Machine-learning estimates, not calculations

{"formula": "tetragonal ZnF2(100)/β-Mg2Si(111)", "xc": "estimated r2SCAN+rVV10", "work of separation [J/m²]": 0.96}
{"formula": "α-W(111)/trigonal BeF2(10-10)", "xc": "estimated r2SCAN+rVV10", "remark": "this method failed a lab check: work of separation", "work of separation [J/m²]": 0.84}
{"formula": "orthorhombic PbBr2(001)/cubic HfO2(111)", "xc": "estimated r2SCAN+rVV10", "work of separation [J/m²]": 0.37}
{"formula": "L12 VIr3(110)/cubic Cu3NbSe4(110)", "xc": "estimated r2SCAN+rVV10", "remark": "this method failed a lab check: work of separation", "work of separation [J/m²]": 2.46}
{"formula": "monoclinic Ni3Sn4(001)/hexagonal TiB2(10-12)", "xc": "estimated r2SCAN+rVV10", "work of separation [J/m²]": 3.2}
{"formula": "tetragonal MoSi2(101)/β-MoTe2(001)", "xc": "estimated r2SCAN+rVV10", "work of separation [J/m²]": 0.79}
{"formula": "trigonal SiO2(10-10)/trirutile MgTa2O6(101)", "xc": "estimated r2SCAN+rVV10", "work of separation [J/m²]": 2.33}
{"formula": "Ca(111) on Re-ended ReB2(0001) (rhenium diboride structure)", "xc": "estimated r2SCAN+rVV10", "remark": "this method has passed no lab check, and failed one on pairs that react", "work of separation [J/m²]": 2.42}